At the ML-HSE06, on the structure from r2SCAN level, lanthanum zirconate pyrochlore shows a HSE06 electronic dielectric constant of 4.16.

According to ML-hybrid DFT (HSE06), CFeO7S in #2 has a high-frequency relative permittivity of 3.13.

At the ML-HSEsol level, Cd2CaGaSi2Sb5S in P1 shows a high-frequency relative permittivity of 11.4.

At the ML-DFT (r2SCAN) level, hafnium(IV) nitride in #227 shows an electronic contribution to the dielectric constant from r2SCAN of 8.1.

At the ML-DFT (r2SCAN) level, O7Sr3Zr2 in #139 shows an electronic contribution to the dielectric constant from r2SCAN of 3.99.

At the ML-DFT (r2SCAN) level, Mo6O12Pb in #148 shows a high-frequency relative permittivity of 8.2.

According to ML-HSE06, on the structure from r2SCAN+U, Ga2GeO6Sr in #148 has a high-frequency relative permittivity of 3.21.

At the ML-DFT (r2SCAN) level, As3Co2IrP6Si4 in #7 shows an electronic contribution to the dielectric constant from r2SCAN of 17.2.